Predictions of a model fitted to DFT for materials that may not exist

1. SrY6Si3B6O24F2 (P3m1): ML-r2SCAN phonon free energy at 100 K 93.8 meV atom⁻¹
2. CoCdSe2 (P-4m2): ML-r2SCAN+rVV10 maximum ωLO(Γ) 238 cm-1
3. Cr2InMnO6 (R3m, no. 160): ML-r2SCAN magnon bandwidth 53 meV
4. Ir2Zn (C2/m): ML-r2SCAN spin polarization P of the electric current 14 %
5. Cl6K3MnNa (R-3c, no. 167): ML-r2SCAN+U+rVV10 bulk modulus −V(∂P/∂V) 24 GPa
6. Cl5UZn2 (I4/mmm, no. 139): ML-r2SCAN+rVV10 imaginary part of the dielectric constant due to interband transitions at 0.75 eV 0.80
7. Au5Ga2NdY (P4/mmm, no. 123): ML-r2SCAN hyperbolic window width 0.000 eV
8. Hf3K2O9Te (P63/m, no. 176): ML-r2SCAN shifted to the HSE06 gap Δn(λ → ∞) 0.077
9. As-Sb-In glass (21 at.% Sb and 10 at.% In, balance As): ML-r2SCAN+rVV10 (remark: a learned potential made the glass) mean bond length ⟨d⟩ 2.639 Å
10. GaMo2O8Rb (P-3m1, no. 164): ML-HSE06 RI 1.69
11. Al4Au2CdSr (Amm2, no. 38): ML-r2SCAN elastic constant C13 43 GPa
12. N-terminated Ta2N(−12−11)/Ru(0001) interface: ML-r2SCAN+rVV10 interface distance d_int 1.45 Å
13. (100)-oriented AsNaO8P2 surface (C2/m, no. 12): ML-r2SCAN predicted band gap energy at the crystal face 2.64 eV
14. Fe2O6V (R3, no. 146): ML-r2SCAN+U splitting between the top valence band and the next same-spin band 0.075 eV
15. Ba2Sn2Bi2Te5S2 (P1): ML-r2SCAN+rVV10 shifted to the HSE06 gap direct absorption onset at α = 1 μm⁻¹ 1.05 eV
16. Au3Ga2La (Cmcm, no. 63): ML-r2SCAN interband ε2 averaged over 800–2500 nm 40.3
17. InIr2Nb2 (P4/mbm, no. 127): ML-r2SCAN (remark: probably metallic, and in good metals electrons carry most of the heat) theoretical minimum κL 0.810 W/(m·K)
18. Dy2O7Zr2 (Fd-3m, no. 227): ML-r2SCAN E 253 GPa
19. KPbBaBr5 (C2/c): ML-r2SCAN+U+rVV10 formation enthalpy with spin-orbit coupling -1.71 eV per atom
20. IrLa (P63/mmc, no. 194): ML-r2SCAN+rVV10 DOS spin polarization at EF -2 %
21. Sr2LaLi5S6 (C2/m), Li vacancy, in the growth that favours it most: ML-r2SCAN with HSE06 band edges (remark: further charges may be stable) formation energy in the 0 charge state with the Fermi level at the valence band maximum 1.39 eV
22. C3NO4Sc8 (R-3m, no. 166): ML-r2SCAN elastic constant C44 138.3 GPa
23. BiHgLi (Pnma, no. 62): ML-r2SCAN+rVV10 phonon free energy at 100 K 9.0 meV atom⁻¹
24. Ag2AsCa4Li2Sb3 (Pm, no. 6): ML-r2SCAN+rVV10 m*h,∥c 0.50 m₀